Approximate values from a learned model for known or invented materials.

P3121 BaZnO2(10-10) on I4/mmm Bi2O2Se(103) was studied in ML-r2SCAN+rVV10 (remark: this method failed a lab check), where its work of interfacial separation equals 1.36 J/m2.
Within ML-r2SCAN+rVV10, orthorhombic AlInN₂(110) [wurtzite (10-10)] on top of cubic Si(100) (remark: this method failed a lab check) is found to have a work of interfacial separation of 2.50 J/m2.
tetragonal GeO₂(101) on top of rhombohedral InGaZnO₄(112̄0), lattice match 2 was studied in ML-r2SCAN+rVV10 (remark: this method failed a lab check), where its work of interfacial separation equals 1.05 J/m2.
Fm-3m MgO(100) on Pnma Sr2Si(001) was studied in ML-r2SCAN+rVV10 (remark: this method failed a lab check), where its work of interfacial separation equals 0.51 J/m2.
P21/m Ir4Si5(100) on P21/c As2S3(010) was studied in ML-r2SCAN+rVV10 (remark: this method failed a lab check), where its work of interfacial separation equals 1.20 J/m2.
Within ML-r2SCAN+rVV10, tetragonal PbF₄(001) on top of trigonal ZrS₂(0001) (remark: this method failed a lab check) is found to have a work of interfacial separation of 0.31 J/m2.
Within ML-r2SCAN+rVV10, perovskite YScO₃(100) on top of tetragonal MgSiAs₂(101) (remark: this method failed a lab check) is found to have a work of interfacial separation of 1.14 J/m2.
Within ML-r2SCAN+rVV10, tetragonal CuBSe₂(101) on top of orthorhombic ZnSiN₂(010) (remark: this method failed a lab check) is found to have a work of interfacial separation of 1.14 J/m2.
Td-WTe₂(001) on top of tetragonal Pd₄S(110) was studied in ML-r2SCAN+rVV10 (remark: this method failed a lab check), where its work of interfacial separation equals 1.61 J/m2.
Within ML-r2SCAN+rVV10, I41/amd YSi2(103) on Pmn21 AgCd2GaS4(100) (remark: this method failed a lab check) is found to have a work of interfacial separation of 0.84 J/m2.
Within ML-r2SCAN+rVV10, F-43m AlAs(111)A on P63/mmc Mg(10-10) (remark: this method failed a lab check) is found to have a work of interfacial separation of 1.37 J/m2.
orthorhombic NbB(010) on top of tetragonal AlGaAs₂(001) [zincblende (100)] was studied in ML-r2SCAN+rVV10 (remark: this method failed a lab check), where its work of interfacial separation equals 2.87 J/m2.
Within ML-r2SCAN+rVV10, hexagonal CaP(101̄0) on top of cubic BaSnO₃(110) (remark: this method failed a lab check) is found to have a work of interfacial separation of 2.09 J/m2.
hexagonal AlN(112̄0) on top of orthorhombic Ag₃Sn(001) was studied in ML-r2SCAN+rVV10 (remark: this method failed a lab check), where its work of interfacial separation equals 1.21 J/m2.
Within ML-r2SCAN+rVV10, R-3m NaHoS2(10-14) on R-3 ZnTiO3(10-14) (remark: this method failed a lab check) is found to have a work of interfacial separation of 0.94 J/m2.
Within ML-r2SCAN+rVV10, Fm-3m NdSe(100) on F-43m GaN(110) (remark: this method failed a lab check) is found to have a work of interfacial separation of 1.50 J/m2.